## Zn7Co7Ru10 (Pmm2)
ML-r2SCAN results
lowest plasma frequency: 1.86 eV

## orthorhombic Li3In3Ag9Ir7Rh3 (Amm2, orthorhombic)
ML-r2SCAN results
lowest plasma frequency: 2.32 eV

## trigonal LaY5Zn2In9Pd3 (P3m1, trigonal)
ML-r2SCAN results
lowest plasma frequency: 1.79 eV

## orthorhombic Ir2ZrIn (Pmmm, orthorhombic)
ML-r2SCAN results
lowest plasma frequency: 2.25 eV

## hexagonal Ti6NiIn2 (P-6m2, hexagonal)
ML-r2SCAN results
lowest plasma frequency: 1.09 eV

## tetragonal Cu2TiSn (P4/mmm, tetragonal)
ML-r2SCAN results
lowest plasma frequency: 2.44 eV

## ZrCuCoGa (Pmmm)
ML-r2SCAN results
lowest plasma frequency: 2.15 eV

## Sr2NiRu2 (Cmce)
ML-r2SCAN results
lowest plasma frequency: 0.95 eV

## tetragonal Y2Ni2In (P4/mbm, tetragonal)
ML-r2SCAN results
lowest plasma frequency: 3.34 eV

## monoclinic Ni3RhGe8 (P2/m, monoclinic)
ML-r2SCAN results
lowest plasma frequency: 3.20 eV

## tetragonal Zr15Cr5Fe12 (P4_2/mnm, tetragonal)
ML-r2SCAN results
lowest plasma frequency: 1.30 eV

## monoclinic Ti2Tc2C3 (C2/m, monoclinic)
ML-r2SCAN results
lowest plasma frequency: 2.31 eV

## tetragonal Cs7RbSr2 (I4mm, tetragonal)
ML-r2SCAN results
lowest plasma frequency: 1.76 eV

## orthorhombic HfTiGa2 (Amm2, orthorhombic)
ML-r2SCAN results
lowest plasma frequency: 2.82 eV

## Ca4Co3Sn3P6Ir8 (P-4m2)
ML-r2SCAN results
lowest plasma frequency: 1.30 eV

## tetragonal Ba4AgIn3 (P4/mmm, tetragonal)
ML-r2SCAN results
lowest plasma frequency: 2.67 eV

## tetragonal tantalum tetratelluride (TaTe4) (P4/ncc, tetragonal)
ML-r2SCAN results
lowest plasma frequency: 1.73 eV

## trigonal BaAgF2Ga2 (P-3m1, trigonal)
ML-r2SCAN results
lowest plasma frequency: 0.99 eV

## orthorhombic TbZr3Ir2 (Fmm2, orthorhombic)
ML-r2SCAN results
lowest plasma frequency: 2.43 eV

## rhombohedral Mg4Zr3Pd3 (R3, rhombohedral)
ML-r2SCAN results
lowest plasma frequency: 1.99 eV

## tetragonal Al4Cu4Sn (I4/mmm, tetragonal)
ML-r2SCAN results
lowest plasma frequency: 6.47 eV

## orthorhombic WMnCoIr (Pmmm, orthorhombic)
ML-r2SCAN results
lowest plasma frequency: 4.65 eV

## tetragonal La2YVGe (P4/mmm, tetragonal)
ML-r2SCAN results
lowest plasma frequency: 2.05 eV

## orthorhombic CuPtVS4 (Imma, orthorhombic)
ML-r2SCAN results
lowest plasma frequency: 0.66 eV

## Sc4Al6Ge6Ir9 (P321)
ML-r2SCAN results
lowest plasma frequency: 1.36 eV

## hexagonal LaAuTi (P-62m, hexagonal)
ML-r2SCAN results
lowest plasma frequency: 1.69 eV

## tetragonal Ba2Ta5O9 (P4/mmm, tetragonal)
ML-r2SCAN results
lowest plasma frequency: 0.99 eV

## trigonal Y2TaTi3 (P-3m1, trigonal)
ML-r2SCAN results
lowest plasma frequency: 1.83 eV

## Ba3Mg10Al2As2Pt2 (Fmmm)
ML-r2SCAN results
lowest plasma frequency: 1.66 eV

## hexagonal Mn24Cu3Te8Au9 (P-62m, hexagonal)
ML-r2SCAN results
lowest plasma frequency: 1.21 eV

## tetragonal MgY4Co5 (P4/mmm, tetragonal)
ML-r2SCAN results
lowest plasma frequency: 1.91 eV

## tetragonal TiNiIrSi2 (I-4m2, tetragonal)
ML-r2SCAN results
lowest plasma frequency: 3.25 eV